Machine-learning estimates, not calculations

We ran ML-estimated HSE06 on silicon substituting for hafnium beside copper substituting for hafnium in HfO2 (Pca21) and found that its E_B (neutral) is 1.15 eV.